Estimated by a model fitted to DFT

ML-predicted HSE06 run on β-Ga2O3, one Mo atom in place of a host Ga atom immediately neighbouring the Ga-on-O substitution finished: defect-pair binding energy for Ga_O(0) + Mo_Ga(+1) → Ga_O–Mo_Ga(+1) = 1.43 eV
ML-HSE06 run on bixbyite Sc2O3, F-on-O substitution next to an interstitial Li atom finished: neutral complex dissociation energy = 0.86 eV
ML-estimated HSE06 run on quartz (SiO2) (space group P3221), Te at a site normally held by O paired with Sn substituting for Si at nearest-neighbour distance finished: reaction energy gain for Sn_Si(-1) + Te_O(-1) → Sn_Si–Te_O(-2) = 0.96 eV
surrogate HSE06 run on zinc-blende InP, single Se atom replacing P directly beside Fe at a site normally held by In finished: reaction energy gain for Fe_In(-1) + Se_P(+1) → Fe_In–Se_P(0) = 0.57 eV
surrogate HSE06 run on monoclinic HfO2 (space group P21/c), Nb on Hf's site next to interstitial Li finished: binding energy for Nb_Hf(-1) + Li_i(+1) → Nb_Hf–Li_i(0) = 0.54 eV
estimated HSE06 run on CuAu-I ordered InGaAs2, 1NN complex of an extra Ni atom between lattice sites with the Ge_Ga substitutional defect, an ordered alloy finished: binding energy of the +1 complex = 0.08 eV
ML-estimated HSE06 run on zinc-blende GaSb, Re_Ga-O_i pair finished: binding energy (positive if they attract) (Re_Ga(-1) + O_i(0) → Re_Ga–O_i(-1)) = 0.23 eV
ML-predicted HSE06 run on silicon, Al_Si-Cl_Si complex finished: binding energy at E_F = the conduction band's bottom = 1.33 eV
estimated HSE06 run on bulk hexagonal BN, As on N's site next to Y on B's site finished: binding energy (positive if they attract) (As_N(+2) + Y_B(+1) → As_N–Y_B(+3)) = 1.79 eV
surrogate HSE06 run on wurtzite GaN, substitutional La on the Ga site adjacent to the Li-on-Ga substitution finished: stabilization energy of the pair in La_Ga(0) + Li_Ga(-2) → La_Ga–Li_Ga(-2) = 0.28 eV
surrogate HSE06 run on θ-Al2O3, As on Al's site next to Si on Al's site finished: binding energy when E_F lies at the conduction band's bottom = 0.55 eV
ML-predicted HSE06 run on 4H-SiC, As on Si's site next to Au on Si's site finished: energy released by the reaction As_Si(+1) + Au_Si(0) → As_Si–Au_Si(+1) = 0.13 eV